Neural-network predictions for real and hypothetical materials (not simulated directly)

formula & case & method & swap energy ΔE_swap for two nearby atoms [eV] \\
\hline
alpha-titanium aluminum carbide 312 & single Al ↔ Ti site swap, charge: 0 & ML-DFT (r2SCAN) & 3.09 \\